The (100) surface of Ba22Nb6O29 (barium niobium oxide) in P4/nmm was studied in ML-PBEsol, where its work function φ equals 2.03 eV.

The (051) surface of Ho2Rh2Si (holmium rhodium silicide) in Immm was studied in ML-r²SCAN, where its work function φ equals 3.55 eV.

Within ML-r²SCAN, the (112) surface of Sc-Ru-Au compound Sc2RuAu3 in P4/mmm is found to have a work function φ of 4.05 eV.

The (20-3) surface of Ni3IrB2 in C2/m was studied in ML-r²SCAN, where its work function φ equals 5.11 eV.

Within ML-r²SCAN, the (110) surface of Zr-Ni-Ru compound Zr4NiRu3 in Im-3m is found to have a work function φ of 4.07 eV.

Within ML-PBEsol, the (010) surface of CaMnTiN3 in Cc is found to have a work function φ of 3.36 eV.

The (01-18) surface of Ta3P (tantalum phosphide) in R-3m was studied in ML-r²SCAN, where its work function φ equals 3.81 eV.

The (331) surface of Pt6AgSb (platinum silver antimonide) in Fm-3m was studied in ML-PBEsol, where its work function φ equals 5.02 eV.

Within ML-r²SCAN, the (11-2) surface of Ag-Al compound Ag7Al3 in C2/m is found to have a work function φ of 4.57 eV.

The (041) surface of FePbB in Pbam was studied in ML-r²SCAN, where its work function φ equals 4.20 eV.

The (100) surface of Hf-Zr-Ni compound Hf2Zr3Ni2 in C2/m was studied in ML-r²SCAN, where its work function φ equals 3.72 eV.

The (0001) surface of Tb-Cd compound TbCd2 in P6/mmm was studied in ML-r²SCAN, where its work function φ equals 2.99 eV.

The (11-22) surface of Er-Rh-Ga compound Er2RhGa3 in P63/mmc was studied in ML-r2SCAN+rVV10, where its work function φ equals 3.76 eV.

The (103) surface of BaCu2P2 in I4/mmm was studied in ML-r²SCAN, where its work function φ equals 3.53 eV.

Within ML-r²SCAN, the (10-14) surface of Y-Ru-Cu compound Y4Ru2Cu in R-3m is found to have a work function φ of 2.98 eV.

The (01-15) surface of CdSn2Sb2 (cadmium tin antimonide) in R-3m was studied in ML-r2SCAN+rVV10, where its work function φ equals 4.31 eV.

Within ML-r²SCAN, the (131) surface of Al5TaN6 (aluminum tantalum nitride) in C2/m is found to have a work function φ of 2.50 eV.

Within ML-r²SCAN, the (111) surface of Tm-Fe-Rh compound TmFeRh2 in Fm-3m is found to have a work function φ of 3.23 eV.

Within ML-r2SCAN+rVV10, the (109) surface of YYbSb (yttrium ytterbium antimonide) in I4/mmm is found to have a work function φ of 3.31 eV.

The (10-1) surface of AlGa2Pd in P-1 was studied in ML-r²SCAN, where its work function φ equals 4.30 eV.

Within ML-r²SCAN, the (20-1) surface of Ca8ZnGa2 in C2/m is found to have a work function φ of 2.74 eV.

Within ML-r²SCAN, the (110) surface of Li-Sc-Mg compound Li3ScMg4 in Im-3m is found to have a work function φ of 3.47 eV.

Within ML-r²SCAN, the (012) surface of IrTeSe2 in P1 is found to have a work function φ of 5.11 eV.

Within ML-r²SCAN, the (010) surface of Mg5Si4 (magnesium silicide) in Pnma is found to have a work function φ of 4.06 eV.